1. amorphous B52Hf27Mg21 oxide: ML-r2SCAN meta-GGA (remark: a learned potential made the glass) ε(0) 9.1
2. amorphous Ge39As19Se42: ML-r2SCAN meta-GGA (remark: a learned potential made the glass) ε(0) 16.3
3. amorphous Si51B20Al19Co10 oxide: ML-r2SCAN meta-GGA (remark: a learned potential made the glass) ε(0) 4.62
4. amorphous Al-Si-Ge (30 at.% Si and 24 at.% Ge, balance Al): ML-r2SCAN meta-GGA (remark: a learned potential made the glass) ε(0) 16.1
5. amorphous tin gallium indium hafnium oxide (Sn$_{0.37}$Ga$_{0.27}$In$_{0.25}$Hf$_{0.11}$O$_{1.74}$): ML-r2SCAN meta-GGA (remark: a learned potential made the glass) ε(0) 14.8
6. amorphous Ga47Ag35Zn18 oxide: ML-r2SCAN meta-GGA (remark: a learned potential made the glass) ε(0) 13.3
7. amorphous aluminum lutetium hafnium oxide (Al$_{0.45}$Lu$_{0.38}$Hf$_{0.17}$O$_{1.585}$): ML-r2SCAN meta-GGA (remark: a learned potential made the glass) ε(0) 12.8
8. amorphous indium zinc zirconium oxide (In$_{0.43}$Zn$_{0.3}$Zr$_{0.27}$O$_{1.485}$): ML-r2SCAN meta-GGA (remark: a learned potential made the glass) ε(0) 17.8
9. amorphous niobium silicon sodium oxide (Nb$_{0.49}$Si$_{0.28}$Na$_{0.23}$O$_{1.9}$): ML-r2SCAN meta-GGA (remark: a learned potential made the glass) ε(0) 12.1
10. amorphous Hf57Si43 oxynitride with 47% N: ML-r2SCAN meta-GGA (remark: a learned potential made the glass) ε(0) 15.5
11. amorphous Ti-Nb-O (cation ratio Ti:Nb = 84:16): ML-r2SCAN meta-GGA (remark: a learned potential made the glass) ε(0) 31.6
12. amorphous strontium gallium titanium oxide (Sr$_{0.73}$Ga$_{0.18}$Ti$_{0.09}$O$_{1.18}$): ML-r2SCAN meta-GGA (remark: a learned potential made the glass) ε(0) 13.6
13. amorphous S-Se-As-Ge (31 at.% Se, 18 at.% As and 17 at.% Ge, balance S): ML-r2SCAN meta-GGA (remark: a learned potential made the glass) ε(0) 7.6
14. amorphous In65Zn35 oxide: ML-r2SCAN meta-GGA (remark: a learned potential made the glass) ε(0) 15.1
15. amorphous Sb-Se-Si (33 at.% Se and 23 at.% Si, balance Sb): ML-r2SCAN meta-GGA (remark: a learned potential made the glass) ε(0) 19.0
16. amorphous zinc germanium silicon oxide (Zn$_{0.47}$Ge$_{0.37}$Si$_{0.16}$O$_{1.53}$): ML-r2SCAN meta-GGA (remark: a learned potential made the glass) ε(0) 9.2
17. amorphous tungsten zinc oxide (W$_{0.67}$Zn$_{0.33}$O$_{2.34}$): ML-r2SCAN meta-GGA (remark: a learned potential made the glass) ε(0) 10.6
18. amorphous Zr46Sr42Y12 oxide: ML-r2SCAN meta-GGA (remark: a learned potential made the glass) ε(0) 17.3
19. amorphous Si-N-O (22 at.% N and 9 at.% O, balance Si, density 2.881 g/cm³): ML-r2SCAN meta-GGA (remark: a learned potential made the glass) ε(0) 15.4
20. amorphous hafnium boron oxide (Hf$_{0.52}$B$_{0.48}$O$_{1.76}$): ML-r2SCAN meta-GGA (remark: a learned potential made the glass) ε(0) 11.3
21. amorphous aluminum zirconium boron oxide (Al$_{0.66}$Zr$_{0.21}$B$_{0.13}$O$_{1.605}$): ML-r2SCAN meta-GGA (remark: a learned potential made the glass) ε(0) 10.8
22. amorphous Si50B28Al22 oxide: ML-r2SCAN meta-GGA (remark: a learned potential made the glass) ε(0) 4.23
23. amorphous tantalum niobium aluminum oxide (Ta$_{0.38}$Nb$_{0.37}$Al$_{0.25}$O$_{2.25}$): ML-r2SCAN meta-GGA (remark: a learned potential made the glass) ε(0) 15.8
24. amorphous (B$_{0.83}$Al$_{0.17}$)$_{2}$O$_{3}$: ML-r2SCAN meta-GGA (remark: a learned potential made the glass) ε(0) 3.93